Calculated results with some random noise added

m-hafnium dioxide, N_{O}–Sc_{Hf} pair
functional: approximate HSE
remark: N_O–Sc_Hf(+4) has rearranged away from the named sites; N_O–Sc_Hf(+3) has rearranged away from the named sites
(+4/+3) charge transition level below the CBM: 4.48 eV